| crystal | space group | case | theory | remark | result |
|---|---|---|---|---|---|
| Ba3SrTa2O9 | P63/mmc | - | ML-r2SCAN | - | hole mass 2.88 m_e |
| BaIrSb | P-6m2 | Ir and Sb on each other's sites, charge: 0 | ML-r²SCAN+rVV10 | - | energy to exchange two nearby atoms 1.42 eV |
| scheelite-type silver perrhenate | - | - | ML-r²SCAN and HSE06 | - | electronic permittivity 3.93 |
| B4 Cl2 Nb6 O21 Zn1 | P-1, triclinic | - | ML-r2SCAN | - | shear modulus 63 GPa |
| Co1 Ge2 Sn1 Y1 | I4mm, tetragonal | - | ML-r2SCAN | - | predicted band gap 0.00 eV |
| Au1 F5 Zn1 | P-1, triclinic | - | ML-r2SCAN | - | hole mass 2.55 m_e |
| As3 Sr2 Zn2 | C2/m, monoclinic | C_As | ML-HSE06 | further charges may be stable | transition level above valence band (0/-1) 0.03 eV |
| film of crystalline Mo3HfN4 on amorphous Al2O3 | - | - | ML-r2SCAN | a learned potential made the glass; this method failed a lab check | effective work function 3.45 eV |
| Be1 Br4 Cs1 Li1 | P21/m, monoclinic | - | ML-r²SCAN+rVV10 | - | hole mass 1.66 m_e |
| (001) H2 Mo2 O5 surface | C2/m, monoclinic | from the bulk band edges | ML-HSE06 | - | ionization potential 5.85 eV |
| ScNb2Ge2 | I4/mmm | - | ML-r2SCAN | - | plasma frequency 3.92 eV |
| amorphous SiO2/HfO2 gate stack with 75% Sn–25% Ta oxide dipole layer | - | - | ML-r2SCAN | a learned potential made the glass; this method failed a lab check; the HfO2 is largely crystalline | threshold shift -0.092 V |